compound & space group & theory & result \\
\hline
SrCs2Se2 & P-3m1 & ML-r2SCAN and r2SCAN+rVV10 & electronic permittivity 4.0 \\
GeMoSe5 & P-1, No. 2 & ML-r2SCAN & electronic permittivity by r2SCAN 9 \\
LaZnAsO & P4/nmm & ML-HSE06 & electronic permittivity 9 \\
RaY2S4 & Pnma & ML-r2SCAN & electronic permittivity by r2SCAN 5.4 \\